crystal & symmetry & functional & stiffness coefficient c$_{44}$ [GPa] \\
\hline
ordered BaGe$_{1.5}$Si$_{0.5}$ & Imm2 & ML-r²SCAN & 26.9 \\
LaNb(BiO3)2 & P-1 & ML-r²SCAN & 28.8 \\
Zn$_{8}$Cu & I4/mmm & ML-r²SCAN & 32.0 \\
Hf2Ta4VW6 & R-3m & ML-r²SCAN & 70.2 \\
CdAu2I12 & C2/c & ML-r²SCAN & 6.2 \\
In$_{4}$CdO$_{7}$ & C2/c & ML-r²SCAN & 33.3 \\
InRh$_{9}$Nb$_{2}$ & P4/mmm & ML-r²SCAN & 162.2 \\
Nd$_{6}$Ca$_{2}$BaO$_{12}$ & P-6 & ML-r²SCAN & 51.4 \\
ZnCaY$_{4}$ & P4/mmm & ML-r²SCAN & 34.7 \\
NMo$_{3}$ & C2/m & ML-r²SCAN & 128.7 \\
Pd$_{10}$Sn$_{5}$V$_{2}$Ba$_{3}$ & P3 & ML-r²SCAN & 23.2 \\
Y2Pd3Sn & P42/mmc & ML-r²SCAN & 29.8 \\
AuRuScP$_{2}$ & I-4m2 & ML-r²SCAN & 41.2 \\
Al$_{7}$Ni$_{5}$Y & Imm2 & ML-r²SCAN & 80.0 \\
Ti$_{2}$Ba$_{3}$O$_{7}$ & Fmm2 & ML-r²SCAN & 44.9 \\
Rh$_{2}$RuPd$_{2}$Y$_{9}$Sr & P-62m & ML-r²SCAN & 18.9 \\
ZrTiMn6Rh4 & P4/mmm & ML-r²SCAN & 86.6 \\
C$_{16}$H$_{14}$ClN$_{3}$O$_{2}$ & P1 & ML-r2SCAN+rVV10 & 5.9 \\
DyNiCu4 & P-6m2 & ML-r²SCAN & 52.0 \\
PbZn$_{5}$Nd$_{2}$ & Cmcm & ML-r²SCAN & 47.5 \\
La5GaCu4Pt6 & P21/c & ML-r²SCAN & 27.1 \\
B$_{3}$Te$_{5}$Rh$_{2}$W$_{2}$ & Cccm & ML-r2SCAN+rVV10 & 19.6 \\
BaSr2Zn3Cu3Se9 & Cm & ML-r²SCAN & 20.4 \\
AlCaGe$_{2}$ & P-3m1 & ML-r²SCAN & 37.6 \\